According to ML-DFT (r2SCAN), a-Al2O3–ZrO2–TiO2–HfO2 (23.5 mol% Al2O3, 30.9 mol% ZrO2, 24.7 mol% TiO2, 21 mol% HfO2) (remark: a learned potential made the glass) has a static dielectric constant of 17.6.

At the ML model of a dielectric-dependent hybrid+SOC level, the Ba0.5Sr0.5HfO3/PbZrO3 heterojunction on LaScO3(001) (remark: this method failed a lab check) shows an electron barrier from the first layer into the second of -1.40 eV.

At the ML-r2SCAN+rVV10, averaged at 300 K level, Ca3PbSe4 in I4/mmm, #139 shows a mean hole mass of 0.220 mₑ.

At the ML-r2SCAN+rVV10 level, the LaMoRu2 (210) surface in Fm-3m, #225 shows a work function of 3.08 eV.

According to ML-r2SCAN+U, Al2CoCr2Fe4O14 in C2/m, #12 has a hole mass of 5.0 m_e.

At the ML-DFT (r2SCAN) level, a neutral O vacancy in BaSrIrO4 in I4mm (O-rich) shows a defect formation energy of 3.18 eV.

According to ML-DFT (r2SCAN), Cr7Ta16Ti in P-4, #81 has an estimated band gap of 0.00 eV.

At the ML-r2SCAN+D3 level, a-As11Sb8Se81 (at.%) (remark: a learned potential made the glass) shows an estimated gap without tail states of 1.40 eV.